Machine-learning estimates, not calculations

| formula | functional | remark | result |
|---|---|---|---|
| scheelite-structured lead tungstate (001) covered by hafnium (0001) | ML-predicted r2SCAN+rVV10 | this method failed a lab check: a work of adhesion's change between two substrates | work of interfacial separation per unit area 2.6 J m⁻² |
| Pm-3m VTc(100) on Cmce Ga(111) | ML-predicted r2SCAN+rVV10 | - | interface separation energy 4.24 J m⁻² |
| KDyS2 (10-14) (R-3m) on a KPrS2 (10-14) (R-3m) substrate | ML-predicted r2SCAN+rVV10 | - | interface separation energy 1.15 J m⁻² |
| Pm-3m ScAl3(110) on I-42d CdSiAs2(101) | ML-predicted r2SCAN+rVV10 | this method failed a lab check: work of separation | interface separation energy 1.36 J m⁻² |
| ruthenium (0001) (P6_3/mmc) on an yttrium orthoferrite (110) (Pnma) substrate | ML-predicted r2SCAN+rVV10 | this method failed a lab check: work of separation | interface separation energy 1.7 J m⁻² |
| cobalt aluminide (110) (Pm-3m) on a ruthenium diantimonide (110) (Pnnm) substrate | ML-predicted r2SCAN+rVV10 | this method failed a lab check: work of separation | interface separation energy 1.8 J m⁻² |
| P63/mmc La(0001) on I4/mcm CuAl2(110) | ML-predicted r2SCAN+rVV10 | - | interface separation energy 2.56 J m⁻² |
| FeAl3Si2 (110) (Pbcn) on a ruthenium aluminide (110) (Pm-3m) substrate | ML-predicted r2SCAN+rVV10 | - | interface separation energy 3.63 J m⁻² |
| dititanium carbide (111) (Fd-3m) on a nickel antimonide (0001) (P6_3/mmc) substrate | ML-predicted r2SCAN+rVV10 | - | interface separation energy 4.4 J m⁻² |
| P63/mmc La(0001) on Pm-3m PrB6(111) | ML-predicted r2SCAN+rVV10 | - | interface separation energy 2.19 J m⁻² |
| cadmium telluride (100) (F-43m) on a potassium bromide (100) (Fm-3m) substrate | ML-predicted r2SCAN+rVV10 | - | interface separation energy 0.31 J m⁻² |
| Ca(111) on ZrSi(111) (FeB structure) | ML-predicted r2SCAN+rVV10 | this method has passed no lab check, and failed one on pairs that react | work of interfacial separation per unit area 1.85 J m⁻² |
| I4/mcm Mo2B(001) on P-6m2 WC(10-10) | ML-predicted r2SCAN+rVV10 | - | interface separation energy 6.21 J m⁻² |
| niobium diselenide (0001) (P6_3/mmc) on a NbIr (101) (P4/mmm) substrate | ML-predicted r2SCAN+rVV10 | - | interface separation energy 2.16 J m⁻² |
| R-3c InBO3(10-14) on Pca21 HfO2(100) | ML-predicted r2SCAN+rVV10 | - | interface separation energy 1.38 J m⁻² |
| trimolybdenum silicide (100) (Pm-3n) on an indium monoselenide (0001) (P6_3/mmc) substrate | ML-predicted r2SCAN+rVV10 | this method failed a lab check: work of separation | interface separation energy 1.81 J m⁻² |
| PtSn (10-11) (P6_3/mmc) on a cesium bromide (110) (Pm-3m) substrate | ML-predicted r2SCAN+rVV10 | this method failed a lab check: work of separation | interface separation energy 0.59 J m⁻² |
| niobium (110) (Im-3m) on a NdCd (111) (Pm-3m) substrate | ML-predicted r2SCAN+rVV10 | - | interface separation energy 2.69 J m⁻² |
| Zr5Al3C (10-10) (P6_3/mcm) on a barium titanate (100) (Amm2) substrate | ML-predicted r2SCAN+rVV10 | this method failed a lab check: work of separation | interface separation energy 2.42 J m⁻² |
| Ti-terminated 211 MAX-structured Ti2AlN (0001) covered by tungsten (110) | ML-predicted r2SCAN+rVV10 | this method has passed no lab check, and failed one on pairs that react | work of interfacial separation per unit area 6.2 J m⁻² |
| Fm-3m Cu(110) on I4/mmm Y2BiO2(103) | ML-predicted r2SCAN+rVV10 | - | interface separation energy 1.59 J m⁻² |
| Pm-3n W(111) on Pm-3m NiAl(110) | ML-predicted r2SCAN+rVV10 | - | interface separation energy 4.28 J m⁻² |
| germanium dioxide (100) (rutile type) covered by calcium (001) | ML-predicted r2SCAN+rVV10 | this method failed a lab check: a work of adhesion's change between two substrates | work of interfacial separation per unit area 2.42 J m⁻² |
| P4/mmm CoPt(101) on Pm-3m LaMg(111) | ML-predicted r2SCAN+rVV10 | - | interface separation energy 3.37 J m⁻² |
| P63/mmc Hf2S(10-12) on Pnma Ni2Si(100) | ML-predicted r2SCAN+rVV10 | - | interface separation energy 4.14 J m⁻² |
| lithium selenide (111) (Fm-3m) on a magnesium oxide (100) (Fm-3m) substrate | ML-predicted r2SCAN+rVV10 | - | interface separation energy 0.49 J m⁻² |
| TiN(001) on Si3N4(0001) (β-silicon nitride structure) | ML-predicted r2SCAN+rVV10 | this method failed its lab check | work of interfacial separation per unit area 1.7 J m⁻² |
| zirconium dodecaboride (100) (Fm-3m) on a LaGa2 (0001) (P6/mmm) substrate | ML-predicted r2SCAN+rVV10 | - | interface separation energy 3.03 J m⁻² |
| palladium (100) (Fm-3m) on a samarium oxysulfide (01-11) (P-3m1) substrate | ML-predicted r2SCAN+rVV10 | this method failed a lab check: work of separation | interface separation energy 1.62 J m⁻² |
| molybdenum disilicide (101) (I4/mmm) on a cobalt aluminide (110) (Pm-3m) substrate | ML-predicted r2SCAN+rVV10 | - | interface separation energy 3.7 J m⁻² |
| Pm-3m BaZrO3(110) on Fm-3m CaS(100) | ML-predicted r2SCAN+rVV10 | - | interface separation energy 0.78 J m⁻² |
| PbTi3O7 (001) (P2_1/m) on a copper scandium oxide (10-10) (P6_3/mmc) substrate | ML-predicted r2SCAN+rVV10 | - | interface separation energy 0.96 J m⁻² |